Compound	Space group	Method	Direct absorption at 589 nm [per μm]
orthorhombic FeBa2O3	Pnma	ML-r²SCAN+rVV10 shifted to the HSE06 gap	0